{"formula": "Ti8H10Cs4O13", "sg": "C2", "xc": "ML-r²SCAN+rVV10", "remark": "without LO-TO splitting", "top optical phonon [cm⁻¹]": 2199}
{"formula": "Rb2KCoF6", "sg": "Immm, No. 71", "xc": "ML-r²SCAN+U", "remark": "without LO-TO splitting", "top optical phonon [cm⁻¹]": 529}
{"formula": "Ba2Sb2O7", "sg": "Imma, No. 74", "xc": "ML-r²SCAN", "remark": "without LO-TO splitting", "top optical phonon [cm⁻¹]": 754}
{"formula": "MgAlGaO4", "sg": "Pnma", "xc": "ML-r²SCAN+U", "remark": "without LO-TO splitting", "top optical phonon [cm⁻¹]": 783}
{"formula": "MnSi2O6", "sg": "P42/mnm, No. 136", "xc": "ML-r²SCAN+U", "remark": "without LO-TO splitting", "top optical phonon [cm⁻¹]": 921}
{"formula": "Ca5Y3Mn3Ti5O24", "sg": "P1, No. 1", "xc": "ML-r²SCAN+U", "remark": "without LO-TO splitting", "top optical phonon [cm⁻¹]": 782}
{"formula": "BaSr3Zr4O12", "sg": "I4mm, No. 107", "xc": "ML-r²SCANh", "remark": "without LO-TO splitting", "top optical phonon [cm⁻¹]": 804}
{"formula": "Sc3CSeS3", "sg": "Cm", "xc": "ML-r²SCAN", "remark": "without LO-TO splitting", "top optical phonon [cm⁻¹]": 1199}